Surrogate-model predictions

triiron aluminide (100) (Fm-3m)/Ti5Si4(001) (P41212) interface
functional: surrogate r2SCAN+rVV10
ideal work of separation (W_sep): 4.32 J/m^2

iridium trifluoride (10-14) (R-3c)/potassium niobate (010) (Amm2) interface
functional: surrogate r2SCAN+rVV10
ideal work of separation (W_sep): 2.3 J/m^2

Fe3Al2Si4(001) (Cmcm)/thulium(0001) (P63/mmc) interface
functional: surrogate r2SCAN+rVV10
ideal work of separation (W_sep): 3.84 J/m^2

molybdenum phosphide (0001) (P-6m2)/OsAl2(101) (I4/mmm) interface
functional: surrogate r2SCAN+rVV10
remark: this method failed a lab check: work of separation
ideal work of separation (W_sep): 4.35 J/m^2

vanadium phosphide (10-10) (P63/mmc)/strontium disulfide (100) (I4/mcm) interface
functional: surrogate r2SCAN+rVV10
remark: this method failed a lab check: work of separation
ideal work of separation (W_sep): 0.89 J/m^2

molybdenum ditelluride (0001) (P63/mmc)/SnF3(110) (Fm-3m) interface
functional: surrogate r2SCAN+rVV10
ideal work of separation (W_sep): 0.16 J/m^2

YZn(110) (Pm-3m)/FeCo(110) (Pm-3m) interface
functional: surrogate r2SCAN+rVV10
ideal work of separation (W_sep): 3.51 J/m^2

zirconium monogermanide (110) (Pnma)/platinum manganese (110) (P4/mmm) interface
functional: surrogate r2SCAN+rVV10
ideal work of separation (W_sep): 2.88 J/m^2